# Neural-network predictions for known or invented materials

Within ML-HSE06, MgCaGeAs2Se6 (space group Pmma) is found to have a predicted VBM–CBM gap of 0.79 eV.